Machine-learning estimates, not calculations

compound; functional; remark; ideal work of separation (W_sep) [J/m²]
cubic LaPd3(100) on P-AuBr(001); ML-estimated r²SCAN+rVV10; this method failed a lab check: work of separation; 1.2
cubic Mo3Si(100) on tetragonal SrWO4(001); ML-estimated r²SCAN+rVV10; this method failed a lab check: work of separation; 1.01